monoclinic C5H6AgNO3 (space group P2_1) | ML-r2SCAN+rVV10 | mean electron mass: 3.4 m_e
YInO3/Pb0.5Sr0.5SnO3 heterostructure, pseudomorphic on K0.5Na0.5NbO3(001) | an ML model of a dielectric-dependent hybrid with spin–orbit coupling (remark: this method failed a lab check) | hole barrier from the first layer into the second: -0.30 eV
I4/mcm Zr2Si(101) on R-3m YOF(0001) | ML-r2SCAN+rVV10 (remark: this method failed a lab check) | work of separation: 0.69 J/m²
glassy 37Ga2O3-63SiO2 (mol%) | ML-r2SCAN (remark: a learned potential made the glass) | static dielectric constant: 6.97
InLa2N3 (space group C2/m) | ML-r2SCANh | static permittivity: 71
monoclinic CsLiWO4 (lithium cesium tungstate) (space group Cc), (010) slab | ML-r2SCAN+rVV10 | ionization energy: 6.68 eV
LiZnN (110) on a BaZrO3 (100) substrate | ML-r2SCAN+rVV10 with HSE06 band edges | valence offset (film less substrate): 2.06 eV
Ga2AsSb (110) covered by VNi3 | ML-r2SCAN | interface energy: 0.76 J/m²
AlN (10-10) covered by Cr3Ga | ML-r2SCAN with HSE06 band edges (remark: this method failed a lab check) | electron barrier: 2.69 eV
trigonal FeNb3Se8 (space group P-3m1) | ML-r2SCAN+rVV10 | plasma frequency: 2.20 eV
GaSb/In0.5Al0.5As0.5625Sb0.4375 on In0.375Ga0.625As(001) | ML-HSE06 with spin–orbit coupling (remark: this method failed a lab check) | hole barrier from the first layer into the second: 0.60 eV
ML PdSe2/Sn (100) interface | ML-r2SCAN+rVV10 with HSE06 band edges (remark: this method failed a lab check) | electron barrier: 0.69 eV
orthorhombic BLaSe3 (space group Pna2_1) | ML-HSE06 with spin-orbit coupling where it matters, over all directions | mean electron mass: 2.46 m_e
amorphous Ge11Ga14S75 | an ML model of a learned potential | density: 2.53 g/cm³
tetragonal AgAlS4Si (space group I-4) | ML-HSE06 | electronic permittivity: 4.83
monoclinic BO12S3Y (space group C2/c), substitutional As impurity at the O site | ML-HSE06 (remark: further charges may be stable) | transition level above valence band (+1/0): 3.15 eV
monoclinic Ga7Se20Y (space group Cm) | ML-rev-vdW-DF2 | estimated band gap: 0.97 eV
orthorhombic MoS4W (space group Cmm2), Mo self-interstitial | ML-HSE06 (remark: further charges may be stable) | transition level above valence band (0/-1): 1.27 eV
VCuZn2 (space group P4/mmm), neutral Cu vacancy, Cu-rich | ML-r2SCAN | defect formation energy: 1.08 eV
rhombohedral Cs2Mn2P3SbTe2 (space group R3m) | ML-r2SCAN | bulk modulus: 24.3 GPa
Ge0.84375Si0.15625/Ge0.8125Si0.1875 heterostructure, pseudomorphic on Si0.25Ge0.75(001) | ML-HSE06 with spin–orbit coupling (remark: this method failed a lab check) | hole barrier from the first layer into the second: 0.03 eV
Y2SiO5 (10-1) covered by Be (0001) | ML-r2SCAN+rVV10 with HSE06 band edges (remark: this method failed a lab check) | electron barrier: 2.29 eV
YNi3 on Si(110) | ML-r2SCAN with HSE06 band edges (remark: this method failed a lab check) | electron barrier: 0.42 eV
trigonal O (oxygen) (space group P3_221) | ML-r2SCAN+rVV10 | hole mass: 4.9 m_e
trigonal GaNi4Pd7ScW (space group P3m1) | ML-r2SCAN | plasma frequency: 2.89 eV
(11-21)-oriented trigonal Ba24Hf5HgO36 surface (space group P-3) | ML-r2SCAN | surface energy: 0.74 J/m2
Ge4TeS3 (space group P-1), Sb on Ge's site, in the growth that favours it most | ML-r2SCAN+rVV10 with HSE06 band edges (remark: further charges may be stable) | formation energy with Fermi level in mid gap: 0.73 eV
rhombohedral CaIn2S4 (calcium indium sulfide) (space group R-3m) | ML-HSE06+D3 | energy of formation: -1.15 eV/atom
(100)-oriented tetragonal NiSi4Ta4 surface (space group I4/m) | ML-r2SCAN | adsorption energy of H by r2SCAN: -0.65 eV
Hg0.625Zn0.375Se0.0625Te0.9375/CdTe0.625S0.375 heterostructure, pseudomorphic on CdTe(110) | ML-HSE06 with spin–orbit coupling (remark: this method failed a lab check) | electron barrier from the first layer into the second: 0.32 eV
glassy 61.3Ta2O5·29GeO2·9.7SiO2 | ML-r2SCAN+rVV10 (remark: a learned potential made the glass) | formation energy: -2.81 eV/atom
monoclinic Al7BN8 (space group Cm), Al antisite on the N site | ML-r2SCAN with HSE06 band edges (remark: further charges may be stable) | transition level above valence band (0/-1): 4.06 eV